Surrogate-model predictions

Au(111)/SrSb$_{2}$O$_{6}$(10$\bar{1}$2) interface by ML-estimated r2SCAN+rVV10 (remark: this method failed a lab check: work of separation) -> separation work 0.74 J/m2
Pbcn V2C(111) on Immm V3B4(001) by ML-estimated r2SCAN+rVV10 -> separation work 5.01 J/m2
P63/mmc Re(0001) on F-43m CdS(111)A by ML-estimated r2SCAN+rVV10 (remark: this method failed a lab check: work of separation) -> separation work 2.16 J/m2
Pb(111) on In2O3(0001) (corundum structure) by ML-estimated r2SCAN+rVV10 (remark: this method failed a lab check: a work of adhesion's change between two substrates) -> ideal work of separation (W$_{sep}$) 0.96 J/m2
BaGeO$_{3}$(001)/BaWO$_{4}$(101) interface by ML-estimated r2SCAN+rVV10 -> separation work 0.68 J/m2
Zr$_{3}$Al$_{3}$C$_{5}$(0001)/Ba$_{3}$As$_{2}$O$_{8}$(0001) interface by ML-estimated r2SCAN+rVV10 (remark: this method failed a lab check: work of separation) -> separation work 0.76 J/m2
Cu$_{3}$Sn(021)/cubic TaN(100) interface by ML-estimated r2SCAN+rVV10 -> separation work 1.72 J/m2
PdCoO$_{2}$(01$\bar{1}$2)/FeCo(110) interface by ML-estimated r2SCAN+rVV10 -> separation work 3.03 J/m2